ML-r2SCAN+rVV10 predicts that bilayer RuOCl2 (remark: this method failed a lab check) has a separation work of 0.270 J m⁻².